Rough figures, taken from calculations and perturbed at random

At the approximate HSE06 level, C on Al's site next to Ge on Al's site in α-Al2O3 (space group R-3c) (remark: C_Al–Ge_Al(-4) can rearrange into a lower defect; C_Al–Ge_Al(-4) has rearranged away from the named sites; the host may rearrange around C_Al–Ge_Al(-4); C_Al–Ge_Al(-4) may not be converged; the host may rearrange around C_Al(-3)) shows an energy lowering upon pairing, C_Al(-3) + Ge_Al(-1) → C_Al–Ge_Al(-4) of 1.34 eV.
According to approximate HSE06, the Al_Si-C_Si pair in β-SiC (remark: Al_Si(0) may not be converged) has a binding energy of the pair in charge state +1 of -0.06 eV.
At the approximate HSE06 level, Nb on Hf's site next to Sc on Hf's site in baddeleyite-type HfO2 (remark: the host may rearrange around Sc_Hf(+1)) shows a complex binding energy with E_F at the host's own trapped hole's level of -0.11 eV.
At the approximate HSE06 level, the 1NN complex of Ni at an interstitial site with In at a site normally held by Si in c-Si shows an energy lowering upon pairing, In_Si(-1) + Ni_i(0) → In_Si–Ni_i(-1) of 0.17 eV.
According to approximate HSE06, a silicon vacancy next to a lithium atom at an interstitial site in quartz (SiO2) (space group P3221) (remark: the host may rearrange around v_Si–Li_i(+1)) has a Fermi-level-dependent binding energy at the valence band's top of -0.37 eV.
At the approximate HSE06 level, Sc on Ga's site next to interstitial Li in wurtzite GaN shows a complex binding energy for total charge +1 of 0.47 eV.
At the approximate HSE06 level, the Ge_Y-O_i pair in bixbyite Y2O3 shows a binding energy for Ge_Y(-1) + O_i(-2) → Ge_Y–O_i(-3) of 0.06 eV.
According to approximate HSE06, the As_Ge-In_Ge complex in germanium has a binding energy (positive if they attract) (between neutral defects) of 1.46 eV.
At the approximate HSE06 level, an empty O lattice site directly beside substitutional Zn on the In site in bixbyite In2O3 shows a binding energy (positive if they attract) (between neutral defects) of 3.08 eV.